Estimated by a model fitted to DFT

When carbon hopping via vacancies in BeO [P63mc] (wurtzite, on O's site, paired with a vacancy of O, charge +2) is calculated with ML-predicted r2SCAN, the migration barrier is 2.81 eV.